Rough figures, taken from calculations and perturbed at random

When P on N's site next to interstitial Be in wurtzite GaN in P63mc is calculated with approximate HSE06 hybrid DFT (remark: the host may rearrange around P_N–Be_i(0)), the (2+/0) charge transition level above the VBM is 3.15 eV.
When B on Si's site next to Ge on Si's site in α-quartz SiO2 in P3221 is calculated with approximate HSE06 hybrid DFT (remark: the host may rearrange around B_Si–Ge_Si(-3); some electrons of B_Si–Ge_Si(-3) may be the host's own; B_Si–Ge_Si(-3) may not be converged), the (−/3−) charge transition level above the VBM is 6.88 eV.
We ran approximate HSE06 hybrid DFT on Ti on Hf's site next to interstitial H in monoclinic HfO2 in P21/c and found that its (2−/3−) charge transition level above the VBM is 5.59 eV.
We ran approximate HSE06 hybrid DFT on N on C's site next to a vacancy of Si in 4H-SiC in P63mc (remark: N_C–v_Si can rearrange into a lower defect) and found that its (−/2−) charge transition level above the VBM is 2.67 eV.